Compound  Symmetry  Functional  Interband ε2 (1 eV)
CrCu47Sn16Pt2Rh4  P3m1  ML-DFT (r2SCAN)  48